Properties predicted by machine learning

[ML-r2SCAN+rVV10 with HSE06 band edges] P-3m1 Ge2Sb2Te5(0001) on P3121 GaPO4(0001): conduction offset (film less substrate) = -2.93 eV
[ML-r2SCAN+rVV10 with HSE06 band edges] Mg3P2(110) [Ia-3]/HfSe3(001) [P2_1/m] interface: conduction offset (film less substrate) = 1.25 eV
[ML-r2SCAN+rVV10 with HSE06 band edges] P-3m1 BaMg2P2(0001) on Fm-3m PbS(110): conduction offset (film less substrate) = 1.07 eV
[ML-r2SCAN+rVV10 with HSE06 band edges] MnPS3(001) [C2/m]/Rb2Se(111) [Fm-3m] interface: conduction offset (film less substrate) = -1.68 eV
[ML-r2SCAN+rVV10 with HSE06 band edges] NaCl(110) [Fm-3m]/WSe2(0001) [P6_3/mmc] interface: conduction offset (film less substrate) = 2.80 eV
[ML-r2SCAN+rVV10 with HSE06 band edges] As2Te3(001) [C2/m]/LiAlGe(110) [F-43m] interface: conduction offset (film less substrate) = -0.16 eV
[ML-r2SCAN+rVV10 with HSE06 band edges] Pb3O4(110) [Pbam]/CdO(100) [Fm-3m] interface, lattice match 2: conduction offset (film less substrate) = 0.97 eV
[ML-r2SCAN+rVV10 with HSE06 band edges] Sr3V2O8(0001) [R-3m]/ZrSiO4(100) [I4_1/amd] interface: conduction offset (film less substrate) = -0.70 eV
[ML-r2SCAN+rVV10 with HSE06 band edges] CuScO2(10-10) [P6_3/mmc]/GaP(110) [F-43m] interface: conduction offset (film less substrate) = 0.65 eV
[ML-r2SCAN+rVV10 with HSE06 band edges] Sr3SiO5(100) [P4/ncc]/Si(100) [Fd-3m] interface: conduction offset (film less substrate) = 2.50 eV
[ML-r2SCAN+rVV10 with HSE06 band edges] R-3m MgCN2(11-20) on C2/m MgMoO4(010): conduction offset (film less substrate) = 1.91 eV
[ML-r2SCAN+rVV10 with HSE06 band edges] La2O3(01-11) [P-3m1]/GdTaO4(001) [P2/c] interface (remark: 4f levels left out): conduction offset (film less substrate) = 0.64 eV
[ML-r2SCAN+rVV10 with HSE06 band edges] CuAlTe2(001) [I-42d]/AgGaSe2(101) [I-42d] interface: conduction offset (film less substrate) = 0.99 eV
[ML-r2SCAN+rVV10 with HSE06 band edges] MgGeP2(101) [I-42d]/LuNbO4(110) [C2/c] interface: conduction offset (film less substrate) = -0.17 eV
[ML-r2SCAN+rVV10 with HSE06 band edges] CaO(100) [Fm-3m]/Mg2Si(110) [Fm-3m] interface: conduction offset (film less substrate) = 1.53 eV
[ML-r2SCAN+rVV10 with HSE06 band edges] MgTi2O5(110) [Cmcm]/ScAl3N4(010) [Cm] [wurtzite (11-20)] interface: conduction offset (film less substrate) = -2.13 eV
[ML-r2SCAN+rVV10 with HSE06 band edges] As2O5(101) [P2_12_12_1]/SiO2(01-11) [P3_221] interface, lattice match 2: conduction offset (film less substrate) = -3.48 eV
[ML-r2SCAN+rVV10 with HSE06 band edges] BaZnO2(10-10) [P3_121]/SrS(100) [Fm-3m] interface: conduction offset (film less substrate) = -0.24 eV
[ML-r2SCAN+rVV10 with HSE06 band edges] RbNdS2(10-14) [R-3m]/SnO2(100) [P4_2/mnm] interface (remark: 4f levels left out): conduction offset (film less substrate) = 2.51 eV
[ML-r2SCAN+rVV10 with HSE06 band edges] Pna21 ZnGeN2(010) on P-4m2 Si3Ge(110) [diamond structure (100)]: conduction offset (film less substrate) = 0.65 eV
[ML-r2SCAN+rVV10 with HSE06 band edges] KNdS2(0001) [R-3m]/MgAl2C2(0001) [P-3m1] interface (remark: 4f levels left out): conduction offset (film less substrate) = 1.74 eV
[ML-r2SCAN+rVV10 with HSE06 band edges] RbI(110) [Fm-3m]/CaTiO3(100) [Pnma] interface: conduction offset (film less substrate) = 1.69 eV
[ML-r2SCAN+rVV10 with HSE06 band edges] MgBr2(0001) [P-3m1]/SiS2(110) [Ibam] interface: conduction offset (film less substrate) = 0.55 eV
[ML-r2SCAN+rVV10 with HSE06 band edges] Fm-3m MgO(100) on P-3m1 Mg3Sb2(10-11): conduction offset (film less substrate) = 2.49 eV
[ML-r2SCAN+rVV10 with HSE06 band edges] SnNb2O6(100) [C2/c]/K3P(10-11) [P6_3/mmc] interface: conduction offset (film less substrate) = 0.14 eV
[ML-r2SCAN+rVV10 with HSE06 band edges] YNbO4(010) [C2/c]/MgH2(100) [P4_2/mnm] interface: conduction offset (film less substrate) = -1.22 eV
[ML-r2SCAN+rVV10 with HSE06 band edges] P63/mmc MoS2(0001) on Pnma LaYO3(001), fit 2: conduction offset (film less substrate) = -4.35 eV
[ML-r2SCAN+rVV10 with HSE06 band edges] Pnma Mg2SiO4(010) on Pnma Sr3SiO(100): conduction offset (film less substrate) = 0.78 eV
[ML-r2SCAN+rVV10 with HSE06 band edges] PbTe(111) [Fm-3m]/Be2C(111) [Fm-3m] interface: conduction offset (film less substrate) = -1.74 eV
[ML-r2SCAN+rVV10 with HSE06 band edges] P42/mnm SnO2(110) on Fm-3m Na2Se(111): conduction offset (film less substrate) = -2.62 eV
[ML-r2SCAN+rVV10 with HSE06 band edges] PbTe(111) [Fm-3m]/InAs(110) [F-43m] interface: conduction offset (film less substrate) = 0.36 eV
[ML-r2SCAN+rVV10 with HSE06 band edges] P-43m Cu3VS4(100) on P4/nmm TmOI(001) (remark: 4f levels left out): conduction offset (film less substrate) = -0.25 eV